Estimated by a model fitted to DFT

formula & symmetry & case & functional & remark & result \\
\hline
rhombohedral perovskite LaAlO3 & - & Be at a La site next to a Hf atom occupying a La site & estimated HSE06 & - & energy released by the reaction Be_La(-2) + Hf_La(0) → Be_La–Hf_La(-2) 0.58 eV \\
zinc-blende SiGe & F-43m & S on Ge's site next to vanadium (V, which isn't a vacancy) on Ge's site, an ordered alloy & ML-HSE06 & shallow levels aren't counted & (+1/0) donor level above the valence band 0.86 eV \\
C & - & +3 state of the As interstitial, diamond-cubic & ML-estimated r2SCAN & - & migration enthalpy 3.68 eV \\
α-Al2O3 & - & missing Al atom paired with an extra, interstitial O atom & surrogate HSE06 & shallow levels aren't counted & transition level below conduction band (+2/+1) 7.4 eV \\